Estimates, from a fitted model

# ML-estimated Debye temperature [K]; ML-estimated enthalpy of formation [eV/atom]; ML-estimated average volume per atom [Å³]; ML-estimated heat conductivity [W/(cm K)]; ML-estimated compression modulus [GPa]
CsRh is 100, 0.22, 38, 0.09, 17.6
Mo1.72Cu0.28 is 418, 0.07, 15.2, 0.25, 250
GeAsTe3 is 182, -0.09, 29, 0.008, 34.5
GdPtSn is 235, -1.1, 22, 0.11, 115
Al3V5Pt4 is 337, -0.62, 14.4, 0.076, 199
NbRhGe is 403, -0.65, 15.2, 0.064, 210
CoTa4O8 [P63/mmc, No. 194] is 396, -2.6, 11.5, 0.032, 203
Na2Pd3Se4 is 187, -0.63, 21, 0.017, 40.1